Rough figures, taken from calculations and perturbed at random.

Next is an interfacial C_Ge or C_Si defect in the Si₀.₅Ge₀.₅/Si(111) heterostructure (1.95×10¹⁴/cm²) (remark: the alloy is an ordered stand-in), where approximate r2SCAN puts the substitutional dopant energy in the sixth silicon atomic layer from the interface, referenced to the primary interface site at about 0.08 eV.
We report the approximate HSE06 E_bind for n-type limit, E_F = E_c (positive if bound) for the C-Ti pair (C(O)–Ti(Al)) in corundum (Al₂O₃) (remark: C_O–Ti_Al(-3) has rearranged away from the named sites) as about -1.06 eV.
System: Ga for Ge in plane 4 (site 7, with 3 Ge and 1 Si as neighbours) at a contact of amorphous Ti0.50(Si,Ge)0.50 on Si0.5Ge0.5, wide sample 7; functional: approximate HSE06 + spin-orbit coupling; electron injection barrier shift: 0.3 eV.
The approximate r2SCAN data give the energy required to form a vacancy for Al migration by the vacancy mechanism in Ru (P63/mmc, hcp, on Ru's site, paired with a vacancy of Ru) as 2.73 eV.
